crystal, space group, system, functional, remark, result
amorphous Si31.6Zr8.4O20.4N39.6, -, -, ML-r2SCAN, a learned potential made the glass, static dielectric constant ε0 11
Sr2PrP36Ru4Rh8, Pm, -, ML-r2SCAN, -, plasma frequency 1.5 eV
YMnVO5, P-1, "neutral missing O atom, O-rich", ML-r2SCAN+U, -, defect formation energy 4.7 eV
CdGa4P4S, R3m, O-for-P substitution, ML-HSE06, further charges may be stable, (0/-) acceptor level above the valence band 1.5 eV
La5Zn3, P6_3/mcm, -, ML-r2SCAN, -, formation enthalpy -0.2 eV atom⁻¹
CaSnTe2, P4/nmm, "Sn and Te on each other's sites, charge: 0", ML-r2SCAN+rVV10, -, formation energy of a close antisite pair 2.8 eV
Th2Tl2Ni3As4Pt7, P-4m2, -, ML-r2SCAN, -, plasma frequency 2.8 eV
film of Pa(101) on Bi2Al4O9(100), -, -, ML-r2SCAN+rVV10 with HSE06 band edges, this method failed a lab check, Schottky barrier to the conduction band 0.6 eV
Y0.9La0.1O1.5/monolayer MoS2 heterojunction, -, -, ML-r2SCAN with hybrid band edges, a learned potential made the glass; this method failed a lab check, conduction band step from MoS2 to Y0.9La0.1O1.5 3.5 eV
film of MgAu(110) on AgTcO4(001), -, -, ML-r2SCAN+rVV10 with HSE06 band edges, this method failed a lab check, Schottky barrier to the conduction band 0.2 eV
LaZn5(0001)/BaZnF4(010), -, -, ML-r2SCAN+rVV10, this method failed a lab check, work of separation per unit area 0.6 J/m^2
V(110) on Y2Si2O7(111) (thortveitite structure), -, -, ML-r2SCAN+rVV10 with HSE06 band edges, -, Schottky barrier to the conduction band 1.8 eV
amorphous Si83Co17 oxide, -, -, ML-r2SCAN+rVV10, a learned potential made the glass, E 65 GPa
Al10Sb6Se3S3, P-31m, -, ML-G0W0 with spin-orbit coupling, -, predicted VBM–CBM gap 1.7 eV
lithium hexafluoroniobate(01-12) surface, R-3, -, ML-r2SCAN, -, E_vac − E_VBM 10.3 eV
Fm-3m Au(111) on I222 Ag2BaSnSe4(010), -, -, ML-r2SCAN+rVV10 with HSE06 band edges, this method failed a lab check, Schottky barrier to the conduction band 0.8 eV